Surrogate-model predictions

Substitutional platinum on the silicon sublattice paired with an extra, interstitial cobalt atom in silicon was studied in surrogate HSE06, where its binding energy (positive if they attract) (Fermi level at the conduction band's bottom) equals 1.22 eV.
Within estimated HSE06, As on C's site next to N on C's site in 4H-SiC is found to have a binding energy (positive if they attract) (Fermi level at the conduction band's bottom) of 0.43 eV.
The first-neighbour pair formed by Na substituting for Hf and the Fe-on-Hf substitution in polar orthorhombic HfO2 was studied in ML-HSE06, where its pair binding energy (Fe_Hf(-1) + Na_Hf(-3) → Fe_Hf–Na_Hf(-4)) equals -0.29 eV.
Ge substituting for Zr and Re occupying one Zr site on neighbouring sites in monoclinic ZrO2 was studied in ML-predicted HSE06, where its complex binding energy, Ge_Zr(0) + Re_Zr(+3) → Ge_Zr–Re_Zr(+3) equals 0.51 eV.
The C_Zr substitutional defect as a nearest neighbour of H at an interstitial site in Hf0.5Zr0.5O2 in hafnia's polar orthorhombic form, with Hf and Zr in alternate (001) planes was studied in ML-estimated HSE06, where its binding energy of the pair in charge state -3 equals 1.82 eV.
S at a site normally held by N directly beside substitutional As on the N site in wurtzite AlN was studied in estimated HSE06, where its energy released by the reaction As_N(0) + S_N(+1) → As_N–S_N(+1) equals -0.03 eV.
Te on O's site next to a vacancy of In in bixbyite In2O3 was studied in estimated HSE06, where its binding energy with the Fermi level at the host's own trapped hole's level equals 5.3 eV.
A single Co interstitial and B at a site normally held by Ga on neighbouring sites in wurtzite GaN was studied in ML-estimated HSE06, where its E_B (neutral) equals 0.78 eV.
Within estimated HSE06, one Ga atom in place of a host B atom immediately neighbouring substitutional Nb on the B site in hexagonal BN is found to have a binding energy of the pair in charge state -2 of 1.12 eV.
A Mg_Si substitution next to a C atom at an interstitial site in α-quartz SiO2 was studied in surrogate HSE06, where its complex binding energy with E_F at mid-gap equals 2.92 eV.
The In_Ga-Zn_Ga pair in beta-Ga2O3 was studied in ML-predicted HSE06, where its fixed-charge binding energy for In_Ga(0) + Zn_Ga(+1) → In_Ga–Zn_Ga(+1) equals 0.01 eV.